Rb2Pd2Hg (R-3m, no. 166), (0001) surface plane; an ML model of the study of adsorption in HSE06+D4 (starting from r2SCAN's structures); energy of adsorption of fluorine from D4-corrected HSE06: -1.38 eV
Sc2Ir3Si (R-3m, no. 166), (11-20) surface plane; ML-DFT (r2SCAN); r2SCAN-calculated oxygen adsorption energy ΔE_O: -1.69 eV